Learned estimates of DFT results for materials that may not exist (not calculations).

According to an ML model of the study of a defect (r²SCAN+rVV10, against HSE06's band edges), a P_Te center in AlGaTe2 [Cm, monoclinic] (remark: further charges may be stable) has an E_f(defect) at EF = (EV + EC)/2 for the most favorable chemical potentials of 0.5 eV.

According to ML-DFT-HSE06, an As_i center in Ga2CaAs2 [P6_3/mmc, hexagonal] (remark: further charges may be stable) has a trap level Et − Ev (+1/0) of 0.0 eV.

At the ML-r²SCAN+D3 level, amorphous Ge34Se20Si17Sb15Te14 (remark: a learned potential made the glass) shows a formation energy of 0.0 eV atom⁻¹.

At the ML-r²SCAN+rVV10 with HSE06 band edges level, a Ho_W center in MoWSe4 [Cmm2, orthorhombic] (at the defect's most favorable μ limit) (remark: further charges may be stable) shows a formation energy (EF = Eg/2) of 3.0 eV.

According to an ML model of a dielectric-dependent hybrid + SOC, a BaTiO3/SrxPb1−xSnO3 (x = 0.5) heterostructure, strained to SrTiO3 (001) (remark: this method failed a lab check) has a conduction-band edge of Sr0.5Pb0.5SnO3 above that of BaTiO3 of 0.5 eV.

According to ML-DFT-r2SCAN, a ReAl/a-Al2O3 gate stack (remark: a learned potential made the glass) has an unrelaxed W_sep of 1.9 J m-2.

At the ML-r²SCAN+rVV10 level, C14H20Br2NaO2P [Cc, monoclinic] shows an effective mass of electrons of 6 m0.

According to ML-r²SCAN+rVV10 with HSE06 band edges, Pd(001) bonded to KMgF3(110) has an n-type Schottky barrier of 4.0 eV.